Estimated by a model fitted to DFT

an orthorhombic FeB (110)/orthorhombic SrN₆ (011) stack was studied in surrogate r2SCAN+rVV10 (remark: this method failed a lab check: work of separation), where its work of separation (WoS) equals 0.7 J/m2.